Neural-network predictions for real and hypothetical materials (not simulated directly).

ML-r²SCAN with HSE06 band edges predicts that the PtGe₂–c-BN(001) interface (remark: this method failed a lab check) has an electron Schottky barrier of 3.20 eV.

ML-HSE06+SOC gives the AlP–AlₓGa₁₋ₓSb (x = 0.0625) heterointerface, pseudomorphic on In₀.₂₅Al₀.₇₅Sb(001) (remark: this method failed a lab check) a conduction band offset of Al₀.₀₆₂₅Ga₀.₉₃₇₅Sb with respect to AlP of 0.55 eV.